ML estimates for materials that may not exist (not calculations).

Formula & Symmetry & Case & Method & Remark & Result \\
\hline
Cu$_3$ZrB (100) & Pm-3m, cubic & - & ML-r2SCAN meta-GGA & - & work function Φ 4.26 eV \\
Cu$_7$S$_4$ & P2$_1$2$_1$2, orthorhombic & $\mathrm{V_{Cu}}$[0] defect, Cu-rich & ML-r2SCAN meta-GGA & - & formation energy E$_f$ 0.15 eV \\
Ge6H4AgN3O3 & P-1, #2 & - & ML-r²SCAN+rVV10 & - & shear modulus of elasticity 14.2 GPa \\
K2AsP & P212121 & As and P on each other's sites, charge: 0 & ML-r²SCAN+rVV10 & - & close anti-site pair energy 0.22 eV \\
GaMg$_2$AgTe$_4$ & I-42m, tetragonal & $\mathrm{Sn_{Ga}}$ defect, in the growth that favours it most & ML-r²SCAN+rVV10 with HSE06 band edges & further charges may be stable & formation energy with the Fermi level at midgap 0.72 eV \\
amorphous S43Si19Te32Se6 & - & - & ML-r²SCAN+D3 & a learned potential made the glass & predicted band gap excluding tail states 1.53 eV \\
V$_3$Ir–3C-SiC (110) interface & - & - & ML-r²SCAN with HSE06 band edges & this method failed a lab check & Schottky barrier Φ$_n$ 0.46 eV \\
amorphous Ge$_{17.25}$Zr$_{8.29}$Ti$_{6.63}$Nb$_1$O$_{66.83}$ & - & - & ML-r²SCAN+rVV10 & a learned potential made the glass & energy of formation ΔE$_f$ -2.54 eV/atom \\